Estimated by a model fitted to DFT

At the ML-estimated HSE06 level, a nearest-neighbor Mn_{i}–Ni_{i} pair in Si shows a binding energy (positive if they attract) (Mn_i(0) + Ni_i(0) → Mn_i–Ni_i(0)) of 0.34 eV.
At the surrogate HSE06 level, Al on In's site next to P on In's site in CuAu-I ordered InGaAs2 [P-4m2] (an ordered alloy) (remark: shallow levels aren't counted) shows a transition level above valence band (+2/+1) of 0.44 eV.
According to estimated HSE06, interstitial F next to interstitial F in β-Ga2O3 [C2/m] has a binding energy (positive if they attract) (F_i(0) + F_i(0) → F_i–F_i(0)) of 0.86 eV.
At the ML-predicted HSE06 level, diffusion of interstitial selenium in HfO2 [No. 14] (monoclinic, 2+ charge state) shows a migration barrier of 2.83 eV.
According to surrogate r2SCAN, diffusion of carbon-site lithium via carbon vacancies in C [No. 227] (diamond-cubic, 1- charge state) has a migration barrier of 7.56 eV.
At the estimated HSE06 level, a nearest-neighbor C_{O}–Co_{i} pair in hexagonal La2O3 shows a binding energy (positive if they attract) (C_O(-2) + Co_i(+1) → C_O–Co_i(-1)) of 1.12 eV.
At the ML-predicted HSE06 level, a nearest-neighbor Mg_{Ga}–Te_{N} pair in GaN shows a binding energy (positive if they attract) (between neutral defects) of 3.82 eV.
According to ML-HSE06, Si on Zr's site next to interstitial Fe in monoclinic ZrO2 [P21/c] (remark: shallow levels aren't counted) has a transition level above valence band (+3/+2) of 1.69 eV.
At the ML-estimated HSE06 level, Ca on In's site next to Ge on In's site in bixbyite In2O3 [Ia-3] shows a binding energy (positive if they attract) (Ca_In(0) + Ge_In(+1) → Ca_In–Ge_In(+1)) of 0.4 eV.
At the ML-predicted HSE06 level, a nearest-neighbor Al_{Si}–N_{Ge} pair in zinc-blende Si0.5Ge0.5 (alloy in an ordered configuration) shows a binding energy (positive if they attract) (between neutral defects) of 1.68 eV.
At the ML-estimated r2SCAN level, diffusion of interstitial arsenic in AlN (1+ charge state) shows a migration barrier of 1.13 eV.
According to ML-estimated HSE06, Ta on Cu's site next to interstitial Cr in Cu2O [Pn-3m] has a binding energy (positive if they attract) (Ta_Cu(+1) + Cr_i(+1) → Ta_Cu–Cr_i(+2)) of 0.2 eV.
According to ML-estimated HSE06, a nearest-neighbor P_{O}–S_{O} pair in cubic Y2O3 has a binding energy (positive if they attract) (between neutral defects) of 0.65 eV.
According to ML-HSE06, a nearest-neighbor Ag_{Al}–Ge_{Al} pair in alpha-Al2O3 has a binding energy (positive if they attract) (Ag_Al(-1) + Ge_Al(+1) → Ag_Al–Ge_Al(0)) of 0.7 eV.
At the surrogate HSE06 level, a nearest-neighbor Sr_{Zn}–Na_{i} pair in ZnTe shows a binding energy (positive if they attract) (Fermi level at the conduction band's bottom) of 0.16 eV.
At the ML-HSE06 level, a nearest-neighbor Au_{C}–Cu_{i} pair in 4H-SiC shows a binding energy (positive if they attract) (Au_C(-2) + Cu_i(0) → Au_C–Cu_i(-2)) of 1.98 eV.